Hf1 Mg2 O4 in Pnma, gallium at the magnesium position (GaMg)
functional: an ML model of the study of a defect (r²SCAN, against HSE06's band edges, with one trapped carrier's self-interaction removed)
remark: further charges may be stable
defect's formation energy in mid-gap, under the growth that favours it: -0.37 eV

Cd1 Hg1 Mn2 Se4 in P3m1, missing selenium atom (VSe), at the defect's most favorable μ limit
functional: ML-r²SCAN+rVV10 with HSE06 band edges
remark: further charges may be stable
formation energy with Fermi level in mid gap: 1.53 eV

Cr1 O64 Si31 in C2, gallium at the silicon position (GaSi), at the defect's most favorable μ limit
functional: ML-r²SCAN with HSE06 band edges
remark: further charges may be stable
formation energy with Fermi level in mid gap: 0.70 eV

O7 Si2 Y2 in P2_1/c, hydrogen interstitial (H_{i})
functional: an ML model of the study of a defect (r²SCAN, against HSE06's band edges)
remark: further charges may be stable
defect's formation energy in mid-gap, under the growth that favours it: 1.31 eV

La2Zr2O7 in C2/m, Al on Zr's site, in the growth that favours it most
functional: ML-r²SCAN with HSE06 band edges
remark: further charges may be stable
formation energy with Fermi level in mid gap: 0.64 eV

O1 S1 Sr1 Zn1 in Cmcm, missing oxygen atom (VO)
functional: an ML model of the study of a defect (r²SCAN+rVV10, against HSE06's band edges)
remark: further charges may be stable
defect's formation energy in mid-gap, under the growth that favours it: 1.51 eV

MgHgZn2S4 in I-42m, Al on Mg's site, in the growth that favours it most
functional: ML-r²SCAN with HSE06 band edges
remark: further charges may be stable
formation energy with Fermi level in mid gap: -0.23 eV

Cd1 Cs1 Er1 Te3 in Cmcm, strontium at the erbium position (SrEr), at the defect's most favorable μ limit
functional: ML-r²SCAN+rVV10 with HSE06 band edges
remark: further charges may be stable
formation energy with Fermi level in mid gap: -0.19 eV

Sb3 Sc1 Te6 in R-3m, nickel at the antimony position (NiSb)
functional: an ML model of the study of a defect (r²SCAN+rVV10, against HSE06's band edges)
remark: further charges may be stable
defect's formation energy in mid-gap, under the growth that favours it: 0.85 eV

Ba1 S2 Sn2 in I4_1/amd, tin-on-barium antisite defect (SnBa), at the defect's most favorable μ limit
functional: ML-r²SCAN+rVV10 with HSE06 band edges
remark: further charges may be stable
formation energy with Fermi level in mid gap: 0.51 eV

GaAl3Sb2As2 in P-4m2, interstitial H
functional: an ML model of the study of a defect (r²SCAN+rVV10, against HSE06's band edges)
remark: further charges may be stable
defect's formation energy in mid-gap, under the growth that favours it: 1.57 eV

Y2BiRuO8 in Cmmm, interstitial H
functional: an ML model of the study of a defect (r²SCAN, against HSE06's band edges)
remark: further charges may be stable
defect's formation energy in mid-gap, under the growth that favours it: -0.17 eV

Bi2O2Te in I4/mmm, interstitial Sb
functional: an ML model of the study of a defect (r²SCAN, against HSE06's band edges)
remark: further charges may be stable
defect's formation energy in mid-gap, under the growth that favours it: 3.81 eV

K2 Pu1 S4 Y1 in P2/m, missing sulfur atom (VS), at the defect's most favorable μ limit
functional: ML-r²SCAN+rVV10 with HSE06 band edges
remark: further charges may be stable
formation energy with Fermi level in mid gap: 0.96 eV

Ag2 In2 S6 Si1 in Cc, silicon interstitial (Si_{i}), at the defect's most favorable μ limit
functional: ML-r²SCAN with HSE06 band edges
remark: further charges may be stable
formation energy with Fermi level in mid gap: 2.59 eV

O5 Sc2 Ti1 in Cmc2_1, iron at the scandium position (FeSc)
functional: an ML model of the study of a defect (r²SCAN, against HSE06's band edges)
remark: further charges may be stable
defect's formation energy in mid-gap, under the growth that favours it: 0.48 eV